Estimated by a model fitted to DFT

Calculations on V_C-mediated Au_C diffusion in cubic carborundum (space group F-43m) (3C, q=+1) with estimated DFT (r2SCAN) yield a migration barrier of 4.56 eV.

Calculations on the barium–sulfur complex (BaSc–SO) in cubic scandium(III) oxide with ML-estimated hybrid DFT (HSE06) (remark: shallow levels aren't counted) yield a transition level below conduction band (+5/+3) of 5.15 eV.

With surrogate DFT (r2SCAN), we obtain for diffusion of interstitial lanthanum in rhombohedral yttrium oxide fluoride (space group R-3m) (rhombohedral, q=+3) a migration barrier of 2.53 eV.

Calculations on V_Hf-mediated Mn_Hf diffusion in orthorhombic hafnium dioxide (space group Pca2_1) (polar orthorhombic, q=-1) with ML-predicted DFT (r2SCAN) yield a migration barrier of 2.63 eV.

With surrogate hybrid DFT (HSE06), we obtain for the indium–magnesium complex (InW–MgW) in 2H-tungsten disulphide (space group P6_3/mmc) a binding energy (positive if they attract) (In_W(-2) + Mg_W(-1) → In_W–Mg_W(-3)) of -0.39 eV.

With ML-predicted hybrid DFT (HSE06), we obtain for the sulfur–tungsten complex (SO–WZr) in monoclinic zirconium oxide (space group P2_1/c) a binding energy (positive if they attract) (Fermi level at the conduction band's bottom) of 0.92 eV.

Calculations on diffusion of interstitial arsenic in rhombohedral lanthanum aluminum oxide (space group R-3c) (rhombohedral, q=+5) with ML-estimated DFT (r2SCAN) yield a migration barrier of 2.59 eV.

With surrogate hybrid DFT (HSE06), we obtain for Cl on As's site next to In on Al's site in zinc-blende AlAs (space group F-43m) a binding energy (positive if they attract) (Fermi level at the conduction band's bottom) of 0.56 eV.

With ML-estimated hybrid DFT (HSE06), we obtain for the calcium–carbon complex (Ca_Ga–C_i) in β-gallia (space group C2/m) (remark: shallow levels aren't counted) a transition level below conduction band (+2/+1) of 3.86 eV.

With estimated hybrid DFT (HSE06), we obtain for the barium–fluorine complex (BaAl–FO) in theta-aluminium oxide a binding energy (positive if they attract) (Ba_Al(0) + F_O(+1) → Ba_Al–F_O(+1)) of 0.97 eV.

With estimated DFT (r2SCAN), we obtain for V_Ru-mediated Sc_Ru diffusion in ruthenium metal a migration barrier of 2.44 eV.

With estimated DFT (r2SCAN), we obtain for V_Cd-mediated Ti_Cd diffusion in cadmium(II) telluride (q=0) a migration barrier of 1.38 eV.

Calculations on the tellurium–carbon complex (Te_O–C_i) in alpha-quartz germanium oxide with surrogate hybrid DFT (HSE06) yield a binding energy (positive if they attract) (Te_O(0) + C_i(0) → Te_O–C_i(0)) of 1.14 eV.

Calculations on the magnesium–niobium complex (MgSn–NbSn) in rutile stannic oxide (space group P4_2/mnm) with estimated hybrid DFT (HSE06) yield a binding energy (positive if they attract) (Fermi level at the valence band's top) of 0.17 eV.

Calculations on the carbon–nickel complex (C_N–Ni_i) in aluminium nitride with ML-estimated hybrid DFT (HSE06) (remark: shallow levels aren't counted) yield a transition level above valence band (+1/0) of 2.08 eV.

Calculations on the palladium–zinc complex (PdSi–ZnSi) in elemental silicon with estimated hybrid DFT (HSE06) yield a binding energy (positive if they attract) (Fermi level at the valence band's top) of 1.55 eV.